Surrogate-model predictions

* ferroelectric orthorhombic hafnium(IV) oxide, Ca_Hf–W_Hf center: ML-estimated HSE binding energy (positive if they attract) (Ca_Hf(-2) + W_Hf(-1) → Ca_Hf–W_Hf(-3)) -0.17 eV
* quartz (silicon(IV) oxide) in No. 154, C_O–I_O center: surrogate HSE binding energy (positive if they attract) (between neutral defects) 3.34 eV
* monoclinic ordered Hf0.5Zr0.5O2 in No. 7, Ag_Zr–Ge_Hf center, ordered alloy phase: ML-estimated HSE binding energy (positive if they attract) (Ag_Zr(0) + Ge_Hf(+1) → Ag_Zr–Ge_Hf(+1)) 0.58 eV
* bixbyite In2O3 in Ia-3, Mo on In's site next to S on O's site: ML-predicted HSE binding energy (positive if they attract) (Mo_In(+3) + S_O(0) → Mo_In–S_O(+3)) 0.06 eV
* sinoite (disilicon dinitride oxide), Mg_Si–Te_O center: surrogate HSE binding energy (positive if they attract) (Mg_Si(-2) + Te_O(0) → Mg_Si–Te_O(-2)) 0.52 eV
* monoclinic zirconium(IV) oxide in No. 14, W_Zr–Be_i center: surrogate HSE binding energy (positive if they attract) (W_Zr(0) + Be_i(0) → W_Zr–Be_i(0)) 0.48 eV
* zinc-blende gallium monophosphide in No. 216, As_P–S_P center: ML-HSE binding energy (positive if they attract) (between neutral defects) -0.02 eV
* zinc-blende Si0.5Ge0.5 in No. 216, Cu_i–Cu_i center, ordered alloy phase: ML-estimated HSE binding energy (positive if they attract) (Cu_i(+1) + Cu_i(+1) → Cu_i–Cu_i(+2)) -0.05 eV
* rutile tin(IV) oxide in No. 136, Cl_O–F_i center: surrogate HSE binding energy (positive if they attract) (Cl_O(+2) + F_i(+1) → Cl_O–F_i(+3)) 0.6 eV
* rutile TiO2 in P42/mnm, interstitial C next to interstitial N: ML-HSE binding energy (positive if they attract) (C_i(+4) + N_i(-1) → C_i–N_i(+3)) 1.24 eV
* 4H-SiC in P63mc, interstitial Be next to interstitial Co: ML-estimated HSE binding energy (positive if they attract) (between neutral defects) 0.89 eV
* diamond cubic elemental silicon, Ag_Si–Bi_Si center: ML-HSE binding energy (positive if they attract) (Ag_Si(-1) + Bi_Si(+1) → Ag_Si–Bi_Si(0)) 0.84 eV
* α-gallium mononitride, Cl_N–Sc_Ga center: ML-HSE binding energy (positive if they attract) (Fermi level at the conduction band's bottom) 0.26 eV
* 2H-aluminium nitride, La_Al–Te_N center: ML-HSE binding energy (positive if they attract) (La_Al(+1) + Te_N(+3) → La_Al–Te_N(+4)) 0.75 eV
* diamond-cubic Ge in Fd-3m, Al on Ge's site next to interstitial Mn: estimated HSE binding energy (positive if they attract) (Al_Ge(-1) + Mn_i(+1) → Al_Ge–Mn_i(0)) 0.62 eV
* ceria (CeO2) in Fm-3m, substitutional Sc impurity at the Ce site paired with a substitutional Ag impurity at the Ce site: ML-HSE binding energy (positive if they attract) (Ag_Ce(-2) + Sc_Ce(-1) → Ag_Ce–Sc_Ce(-3)) 0.22 eV